Estimated by a model fitted to DFT

P63/mcm Ti5Si3(10-11) on P63/mmc Tb(10-10) by ML-estimated r2SCAN+rVV10 → work of separation 2.82 J/m²
Co(0001) [P6_3/mmc]/Ga(111) [Cmce] stack by ML-estimated r2SCAN+rVV10 → work of separation 3.16 J/m²
NbRh3(100) [Pm-3m]/SrWO4(001) [I4_1/a] stack by ML-estimated r2SCAN+rVV10 (remark: this method failed a lab check: work of separation) → work of separation 1.81 J/m²
IrSi(011) [Pnma]/FeSn(10-10) [P6/mmm] stack by ML-estimated r2SCAN+rVV10 → work of separation 2.59 J/m²
Zr9S2(101) [I4_1/amd]/NbGa3(112) [I4/mmm] stack by ML-estimated r2SCAN+rVV10 → work of separation 3.13 J/m²
Cu(111) [Fm-3m]/Ag2O3(110) [Fdd2] stack by ML-estimated r2SCAN+rVV10 (remark: this method failed a lab check: work of separation) → work of separation 3.54 J/m²
Cs2GeF6(110) [Fm-3m]/AgInS2(101) [I-42d] stack by ML-estimated r2SCAN+rVV10 → work of separation 0.26 J/m²
I4/mmm WSi2(101) on I4/mmm Na2HgO2(001) by ML-estimated r2SCAN+rVV10 (remark: this method failed a lab check: work of separation) → work of separation 0.84 J/m²
P4/mmm MnIr(110) on P4/mmm CuAu(110) by ML-estimated r2SCAN+rVV10 → work of separation 3.45 J/m²
Pd3S(001) [Cmcm]/Sr2NBr(0001) [R-3m] stack by ML-estimated r2SCAN+rVV10 (remark: this method failed a lab check: work of separation) → work of separation 0.54 J/m²
Ba4Sb2O(001) [I4/mmm]/LaGaO3(100) [Pnma] stack by ML-estimated r2SCAN+rVV10 → work of separation 1.06 J/m²
MgCu2(100) [Fd-3m]/PbBrF(001) [P4/nmm] stack by ML-estimated r2SCAN+rVV10 (remark: this method failed a lab check: work of separation) → work of separation 0.5 J/m²